Machine-learning estimates, not calculations

{"formula": "hexagonal GaN", "case": "sodium at an interstitial site paired with a cadmium atom occupying a gallium lattice site", "xc": "ML-predicted HSE06", "remark": "shallow levels aren't counted", "(0/+1) thermodynamic transition level above the valence band edge [eV]": 0.04}
{"formula": "cubic Y2O3", "sg": "Ia-3", "case": "Zn on Y's site next to interstitial H", "xc": "ML-HSE06", "pairing energy (neutral pair from neutral constituents, isolated defects minus complex) [eV]": 5.02}